Estimates for ideal, clean interfaces

Q: What does ML-predicted r2SCAN+rVV10 give for the hexagonal nickel antimonide (0001)/cubic erbium arsenide (100) interface?
A: The work per unit area to separate the interface into two free surfaces is 2.03 J/m^2.

Q: What does ML-predicted r2SCAN+rVV10 give for the cubic sodium(110)/tetragonal SrNb4O6(001) interface?
A: The work per unit area to separate the interface into two free surfaces is 1.05 J/m^2.

Q: What does ML-predicted r2SCAN+rVV10 give for the monoclinic hafnium triselenide (101)/tetragonal zinc tin phosphide (100) interface?
A: The work per unit area to separate the interface into two free surfaces is 0.71 J/m^2.

Q: What does ML-predicted r2SCAN+rVV10 give for the hexagonal Pm(0001)/cubic nickel monoaluminide (110) interface?
A: The work per unit area to separate the interface into two free surfaces is 2.82 J/m^2.